Ga$_{2}$Ag$_{5}$ [C2/c, No. 15]; ML-DFT (r2SCAN); imaginary dielectric function ε$_{2}$ (interband only) at 1.5 eV 23.7
Al$_{4}$ZnIr$_{3}$Y$_{2}$ [P-4m2, No. 115]; ML-DFT (r2SCAN); imaginary dielectric function ε$_{2}$ (interband only) at 1.5 eV 21.7
Pd$_{7}$Cu$_{3}$In$_{2}$Y [Pmma, No. 51]; ML-DFT (r2SCAN); imaginary dielectric function ε$_{2}$ (interband only) at 1.5 eV 23.9
Zn$_{2}$Rh$_{4}$TiSn [P4/mmm, No. 123]; ML-DFT (r2SCAN); imaginary dielectric function ε$_{2}$ (interband only) at 1.5 eV 22.6
Ge8Th [P6/mmm]; ML-DFT (r2SCAN); imaginary dielectric function ε$_{2}$ (interband only) at 1.5 eV 37.1
Mo$_{6}$Al$_{5}$Nb$_{8}$MnTa$_{4}$ [Cmm2, No. 35]; ML-DFT (r2SCAN); imaginary dielectric function ε$_{2}$ (interband only) at 1.5 eV 34.3
SnPtRhLi [Pmmm, No. 47]; ML-DFT (r2SCAN); imaginary dielectric function ε$_{2}$ (interband only) at 1.5 eV 25.1
RhRuNiTa [Pmmm, No. 47]; ML-DFT (r2SCAN); imaginary dielectric function ε$_{2}$ (interband only) at 1.5 eV 33.9
Ti$_{2}$SiS$_{5}$ [P-1, No. 2]; ML-r2SCAN+rVV10; imaginary dielectric function ε$_{2}$ (interband only) at 1.5 eV 4.08
Rh$_{6}$TaAs [P4/mmm, No. 123]; ML-DFT (r2SCAN); imaginary dielectric function ε$_{2}$ (interband only) at 1.5 eV 38.0
Cu$_{2}$Y$_{5}$S$_{2}$ [Cmce, No. 64]; ML-r2SCAN+rVV10; imaginary dielectric function ε$_{2}$ (interband only) at 1.5 eV 17.6
Cs$_{3}$Pr$_{5}$ [P6$_{3}$/mcm, No. 193]; ML-DFT (r2SCAN); imaginary dielectric function ε$_{2}$ (interband only) at 1.5 eV 18.9
Pt$_{8}$PTe$_{7}$ [R3m, No. 160]; ML-DFT (r2SCAN); imaginary dielectric function ε$_{2}$ (interband only) at 1.5 eV 23.6
Zn$_{4}$In$_{8}$Ba [I4/mmm, No. 139]; ML-DFT (r2SCAN); imaginary dielectric function ε$_{2}$ (interband only) at 1.5 eV 41.5
Ti$_{2}$LaB$_{6}$ [Immm, No. 71]; ML-DFT (r2SCAN); imaginary dielectric function ε$_{2}$ (interband only) at 1.5 eV 20.2
Sc3Ga4Ge4 [C2/m]; ML-DFT (r2SCAN); imaginary dielectric function ε$_{2}$ (interband only) at 1.5 eV 36.5
BiNiTi$_{4}$ [Cmmm, No. 65]; ML-DFT (r2SCAN); imaginary dielectric function ε$_{2}$ (interband only) at 1.5 eV 28.9
LiTa$_{6}$Si$_{2}$ [P3$_{2}$, No. 145]; ML-DFT (r2SCAN); imaginary dielectric function ε$_{2}$ (interband only) at 1.5 eV 29.4
SnMg$_{2}$Sr$_{2}$ [Immm, No. 71]; ML-DFT (r2SCAN); imaginary dielectric function ε$_{2}$ (interband only) at 1.5 eV 19.9
Zn$_{3}$Ag$_{5}$Sr$_{2}$ [P-4m2, No. 115]; ML-DFT (r2SCAN); imaginary dielectric function ε$_{2}$ (interband only) at 1.5 eV 21.3
AuPt$_{8}$La$_{3}$ [R3m, No. 160]; ML-DFT (r2SCAN); imaginary dielectric function ε$_{2}$ (interband only) at 1.5 eV 24.3
CuIrCaGe$_{2}$ [I-4m2, No. 119]; ML-DFT (r2SCAN); imaginary dielectric function ε$_{2}$ (interband only) at 1.5 eV 12.9
TiV8W3 [P3m1]; ML-DFT (r2SCAN); imaginary dielectric function ε$_{2}$ (interband only) at 1.5 eV 40.7
Y2Pd4AlGa3 [P-4m2]; ML-DFT (r2SCAN); imaginary dielectric function ε$_{2}$ (interband only) at 1.5 eV 15.4